Estimates, from a fitted model

ML-estimated band gap [eV]:
CaMg$_{0.4}$Sr$_{1.6}$N$_2$, 2.0
Sr$_8$Re$_2$GeW$_3$O$_{26}$, 2.8
MnO$_6$Ru$_2$, 0.39
RbVS2O7, 2.4
RbGa$_2$P$_{4.75}$V$_{0.25}$O$_{16}$, 3.2
In$_{10}$Si$_6$H$_4$BrN$_3$, 1.4
ZnAg$_2$P$_2$S$_6$, 2.6
Cu$_3$AlS$_3$, 2.1
P-1 Zn3(SbV4)2·4H2O, 1.0
Ba3Cl11Mg4N2Na3, 4.5
Cs$_3$Bi$_2$I$_6$Cl$_{2.5}$F$_{0.5}$, 2.0
Hg$_2$P$_{2.94}$N$_{0.06}$Cl, 1.7
Zn$_{0.5}$Hg$_{0.5}$Te (F$\bar{4}$3m, no. 216), 0.65
Zn0.89Cd0.11Te, 2.2
Dy$_{3.9}$Lu$_{0.1}$TiSe$_4$O$_4$, 0.25
CuGa$_{0.07}$In$_{0.93}$Se$_2$, 1.0